Machine-learning estimates, not calculations

formula  method  work of separation [J/m²]
P4/mmm MnGa(001) on Pm-3m HoTl(100)  ML-predicted r2SCAN+rVV10  2.9
Co2MnSn (100) [Fm-3m] on a PtCoO2 (01-12) [R-3m] substrate  ML-predicted r2SCAN+rVV10  3.1